Estimates, from a fitted model

# ML-estimated Debye temperature θ_D [K]
Cr<sub>0.87</sub>Ru<sub>0.13</sub> = 540
Ag<sub>0.9</sub>Cu<sub>0.1</sub> = 230
La3Ni1.89Sn2.1Ge4.9 = 280
InNaK<sub>2</sub>Se<sub>3</sub> = 170
NiK<sub>2</sub>P = 220
SnCoTm = 280
Bi<sub>2</sub>Cu<sub>2</sub>YS<sub>2</sub>O<sub>4</sub> = 260
Zr<sub>2</sub>Sm<sub>2</sub>S<sub>7</sub> = 310
Ir<sub>2</sub>La<sub>2</sub>S<sub>7</sub> = 290
VI = 170
Ta<sub>0.95</sub>V<sub>0.05</sub> = 250
Sr2CuTe0.49W0.51O6 = 390
EuP3Au = 250
K<sub>3</sub>SbTe<sub>4</sub> = 120
Ni<sub>0.595</sub>Fe<sub>0.255</sub>V<sub>2</sub>Se<sub>4</sub> = 270
AgRh<sub>2</sub>Se<sub>3.47</sub>S<sub>0.53</sub> = 180
NbGaTa2 = 260
GeLu<sub>4</sub>Te<sub>7</sub> = 190
SrBaAsF = 240
MnScGe<sub>3</sub> = 350
Pd<sub>2</sub>Ta<sub>3</sub> = 270
FeSiTaO<sub>6</sub> (P4<sub>2</sub>nm, tetragonal) = 530
Fe0.64Ni0.36 (Fm-3m) = 370
Ru<sub>4</sub>EuCu<sub>3</sub>S<sub>12</sub> = 320
Pd<sub>13</sub>Sn<sub>9</sub> (C2/c, monoclinic) = 240
Ga<sub>0.0303</sub>Al<sub>0.9797</sub>Co<sub>0.495</sub>Ni<sub>0.495</sub> = 540
CaAgIn3 = 210
P<sub>2</sub>Te<sub>3</sub> = 180
Zn<sub>3</sub>SF<sub>10</sub> = 310
SrAs<sub>2</sub> = 240
SSi<sub>3</sub>Y<sub>2</sub> = 440
CrNd<sub>2</sub>Te<sub>4</sub> = 190